Estimated by a model fitted to DFT

rock-salt KI (100) covered by antiperovskite Sr3BiN (100) / surrogate r2SCAN+rVV10 / work of separation W_sep 0.49 J/m2
film of Rh (001) on N-terminated Ta2N (11−21) (ε-Fe2N type) / surrogate r2SCAN+rVV10 (remark: this method has passed no lab check, and failed one on pairs that react) / work of separation W_sep 3.82 J/m2
TiO2 (100) (P42/mnm) covered by orthorhombic PdGe (011) / surrogate r2SCAN+rVV10 (remark: this method failed a lab check: work of separation) / work of separation W_sep 0.63 J/m2
fcc Al (111) covered by orthorhombic ZrGe2 (001) / surrogate r2SCAN+rVV10 / work of separation W_sep 1.84 J/m2